LaMgNi10Au (space group P4mm) by ML-r2SCAN meta-GGA (remark: without LO-TO splitting) => ω_max(Γ) 326 1/cm
La2HfSn2 (space group P4/mbm) by ML-r2SCAN meta-GGA => ΔH_f -0.65 eV/atom
trigonal GaPO4(0001) grown on cubic InP(110), coincidence cell 2 by ML-r2SCAN+rVV10 (remark: this method failed a lab check) => separation work 1.22 J/m²
Li2BeCl4 (space group P213) by ML-r2SCAN and HSE06 => ε(0) 6.47